compound	space group	case	theory	remark	transition level above valence band (+1/0) [eV]
NaMgWN₃	C2/m	Va_N	ML-HSE06 hybrid DFT	further charges may be stable	2.4